Surrogate-model predictions

{"compound": "SiC", "system": "Cu substituting Si and migrating via a Si vacancy, q = -2, 4H", "method": "ML-estimated r2SCAN", "migration barrier [eV]": 3.23}
{"compound": "ZrO2", "space_group": "P42/nmc", "system": "migration of interstitial Bi, tetragonal, charge +3", "method": "ML-predicted HSE06", "rate-limiting migration barrier [eV]": 2.08}